Approximate values from a learned model for possibly hypothetical materials (not calculations)

ML-r²SCAN+rVV10 run on Ba2SrCa3Sb4 (P4mm) finished: CBM effective mass = 0.49 m_e
ML-r²SCAN+U run on Sr3MnO5 (I4/mmm) (remark: without LO-TO splitting) finished: highest optical phonon frequency at Γ = 626 cm^-1
an ML model of the study of adsorption in HSE06+D4 (starting from r²SCAN's structures) run on ZnIn2SiP4 (I-4), (100) surface finished: HSE06-D4 adsorption energy of CH3 = 0.16 eV
ML-DFT-r2SCAN run on Rb2MgV2ZnSe8 (P-1) finished: low-frequency dielectric constant = 10.1
ML-DFT-r2SCAN run on Cs2HgF4 (I4/mmm), neutral Hg vacancy, Hg-rich growth conditions finished: formation enthalpy = 3.91 eV
ML-DD-RSH-CAM run on Ba4Nb2O9 (P321), C dopant on an O site (remark: further charges may be stable) finished: (-/0) level relative to the valence band maximum = 4.08 eV
ML-r²SCAN+rVV10 run on Pb3Sb2S (Pbam), (100) surface finished: work function φ = 4.04 eV
ML-r²SCAN+rVV10 run on C14H10F2I2 (P21/c) finished: CBM effective mass = 3.4 m_e
ML-HSE06 on a learned potential's paths run on Lu2S3 (C2/m), S migration by the vacancy mechanism, charge: -2, path: the easiest finished: migration barrier = 1.75 eV
ML-r²SCAN+rVV10 with HSE06 band edges run on 1L-BiOI supported on NiSi2(111) (remark: this method failed a lab check) finished: Schottky barrier height for electrons = -0.25 eV
ML-DFT-r2SCAN run on LiBaBeO(BO3) (P31c) finished: hole effective mass = 2.37 m_e
ML-DFT-r2SCAN run on C4H6O2N2 (Pc), (100) surface finished: valence band maximum below the vacuum level = 6.15 eV
ML-DFT-r2SCAN run on Hf6CP5 (C2/m) finished: modulus of rigidity = 103 GPa
ML-r²SCAN on a learned potential's paths run on hcp molybdenum, migration of the Mo vacancy, path: the easiest finished: migration barrier = 1.24 eV
ML-DFT-r2SCAN run on Y2Sn6I3O5F5 (C2/m) finished: hole effective mass = 1.05 m_e
ML-HSE06 with spin–orbit coupling run on In0.9375Ga0.0625P/In0.4375Al0.5625As0.5625P0.4375 on InP(001) (remark: this method failed a lab check) finished: band offset VBM(In0.9375Ga0.0625P) − VBM(In0.4375Al0.5625As0.5625P0.4375) = -0.05 eV
ML-r²SCAN+U and HSE06 run on CoFeCrO4 (Imma) finished: electronic dielectric constant = 5.06
ML-DFT-HSE06 run on Y4Br2KN5O6 (P21/c) finished: predicted energy gap = 4.20 eV
ML-DFT-PBEsol run on La2Sr3O6 (Cmmm) finished: modulus of rigidity = 40.7 GPa
an ML model of the study of a defect (r²SCAN+rVV10, against HSE06's band edges) run on HgN3 (P21/c), C on N's site (remark: further charges may be stable) finished: defect formation enthalpy at mid-gap E_F under the growth conditions most favourable to the defect = 1.44 eV
ML-r²SCAN+rVV10 with HSE06 band edges run on 1L-MoTe2 supported on NbC(100) (remark: this method failed a lab check) finished: Schottky barrier height for electrons = 0.25 eV
ML-r²SCAN+rVV10 with HSE06 band edges run on P63/mcm Zr5Si3(0001) contact on Fm-3m MgO(100) (remark: this method failed a lab check) finished: Schottky barrier height for electrons = 2.28 eV
ML-r²SCAN+rVV10 with HSE06 band edges run on F-43m InP(110) with a F-43m DyNiSb(110) overlayer (remark: 4f levels left out) finished: band offset VBM(DyNiSb) − VBM(InP) = 1.01 eV
ML-DFT-r2SCAN run on Sc5O7(OH) (P63mc) finished: hole effective mass = 4.3 m_e